ScSiP3 in Pna21 was studied in ML-r2SCAN, where its CBM effective mass equals 0.63 m_0.